ML estimates for possibly hypothetical materials (not simulated directly)

compound	space group	method	Abbe number
Fr2LiMo2O2F7	Fm-3m	ML-r2SCAN+U+rVV10 shifted to the HSE06 gap	14.6
ScGaTc2P4O16	R3	ML-r2SCAN shifted to the HSE06 gap	16.5
C18H20O8P2Pb	C2	ML-r2SCAN+rVV10 shifted to the HSE06 gap	31.7
BaLiBr3	Pna21	ML-r2SCAN+rVV10 shifted to the HSE06 gap	35.6
LiSrZr2F11	I4/m	ML-r2SCAN shifted to the HSE06 gap	82
C22H42Sc2	P-1	ML-r2SCAN+rVV10 shifted to the HSE06 gap	34.6
Ca2MoO4Pt	P2_13	ML-r2SCAN+U shifted to the HSE06 gap	7.7
Pb2H3Cl	P-3m1	ML-r2SCAN shifted to the HSE06 gap	9.7
Tl3H18C20N2O10	P4/mmm	ML-r2SCAN+rVV10 shifted to the HSE06 gap	16.2
AgCo(SeO4)2	P-31c	ML-r2SCAN shifted to the HSE06 gap	7.5
Al4Fe2S5Br4Cl2	Cm	ML-r2SCAN+rVV10 shifted to the HSE06 gap	29.0
lithium thallium iron iodide LiTlFe2I8	C2/m	ML-r2SCAN+U+rVV10 shifted to the HSE06 gap	5.05
radium cerium palladium oxide Ra4CePd3O12	C2/m	ML-r2SCAN shifted to the HSE06 gap	14.3
Cd3AsCl3	Pnma	ML-r2SCAN+rVV10 shifted to the HSE06 gap	11.5
lithium indium titanium oxide LiInTi2O6	Pmc2_1	ML-r2SCAN shifted to the HSE06 gap	24.9
Tl2HfIBr5	I4mm	ML-r2SCAN+rVV10 shifted to the HSE06 gap	15.9